Estimates for ideal, clean interfaces

When Fm-3m LaBi(100) on I4/mmm In(101) is calculated with ML-estimated r²SCAN+rVV10, the work of separation is 0.9 J/m².

We ran ML-estimated r²SCAN+rVV10 on a monoclinic Ta2Te3(20-1)/NaCl-type HoN(100) stack (remark: this method failed a lab check: work of separation) and found that its work of separation is 0.52 J/m².

We ran ML-estimated r²SCAN+rVV10 on a hexagonal WC(10-10)/hexagonal AlN(10-10) stack (remark: this method failed a lab check: work of separation) and found that its work of separation is 2.16 J/m².

When Fm-3m ZrC(100) on P-3m1 SnSe2(0001) is calculated with ML-estimated r²SCAN+rVV10 (remark: this method failed a lab check: work of separation), the work of separation is 1.18 J/m².

We ran ML-estimated r²SCAN+rVV10 on an orthorhombic TlI(001)/cubic Si(110) stack and found that its work of separation is 0.7 J/m².

We ran ML-estimated r²SCAN+rVV10 on a tetragonal TaO2(100)/cubic CoSi2(111) stack and found that its work of separation is 1.37 J/m².

When a tetragonal TaMoN(001)/orthorhombic Cr3C2(001) stack is calculated with ML-estimated r²SCAN+rVV10, the work of separation is 2.78 J/m².

When P63/mmc Os(10-10) on P63/mmc MnTe(10-12) is calculated with ML-estimated r²SCAN+rVV10 (remark: this method failed a lab check: work of separation), the work of separation is 2.37 J/m².

When a hexagonal Ru(0001)/B2 HoRh(111) stack is calculated with ML-estimated r²SCAN+rVV10, the work of separation is 3.81 J/m².

When a hexagonal CaAgP(10-10)/cubic Rb2PtCl6(111) stack is calculated with ML-estimated r²SCAN+rVV10, the work of separation is 0.96 J/m².

We ran ML-estimated r²SCAN+rVV10 on a cubic Mo3Ge(100)/MoSi2-type OsAl2(001) stack (remark: this method failed a lab check: work of separation) and found that its work of separation is 3.51 J/m².

When Pm-3m ScPt(110) on I-43d Cu15Si4(100) is calculated with ML-estimated r²SCAN+rVV10, the work of separation is 2.92 J/m².

When I-42d AgInSe2(110) on F-43m AlSb(110) is calculated with ML-estimated r²SCAN+rVV10, the work of separation is 1.26 J/m².

We ran ML-estimated r²SCAN+rVV10 on an orthorhombic Cd2GeAs4(100)/rhombohedral RbSmO2(0001) stack and found that its work of separation is 0.44 J/m².

We ran ML-estimated r²SCAN+rVV10 on an orthorhombic ZrSi(001)/orthorhombic Ag2BaSnS4(010) stack (remark: this method failed a lab check: work of separation) and found that its work of separation is 1.48 J/m².

When Tl(0001)/KCl(110) is calculated with ML-estimated r²SCAN+rVV10 (remark: this method failed a lab check: a work of adhesion's change between two substrates), the work of separation is 0.33 J/m².

When a B2 VTc(111)/hcp Er(0001) stack is calculated with ML-estimated r²SCAN+rVV10, the work of separation is 3.95 J/m².

When Pnnm Pd2B(110) on Pm-3n V3Sn(111) is calculated with ML-estimated r²SCAN+rVV10, the work of separation is 3.8 J/m².

We ran ML-estimated r²SCAN+rVV10 on a cubic LiZn(100)/tetragonal Mo3B2(201) stack and found that its work of separation is 2.74 J/m².

When a trigonal Sb2Te(0001)/HfO2(010) (Pbca) stack is calculated with ML-estimated r²SCAN+rVV10 (remark: this method failed a lab check: work of separation), the work of separation is 0.5 J/m².

We ran ML-estimated r²SCAN+rVV10 on a delafossite PtCoO2(01-12)/rhombohedral Ti5Al2C3(0001) stack and found that its work of separation is 5.1 J/m².

When a bcc K(111)/TiSi2(010) (Fddd) stack is calculated with ML-estimated r²SCAN+rVV10, the work of separation is 1.08 J/m².

When a HfO2(010) (Pbca)/cubic NaF(100) stack is calculated with ML-estimated r²SCAN+rVV10, the work of separation is 0.83 J/m².

When a cubic Cu3Au(110)/cubic C(110) stack is calculated with ML-estimated r²SCAN+rVV10 (remark: this method failed a lab check: work of separation), the work of separation is 3.45 J/m².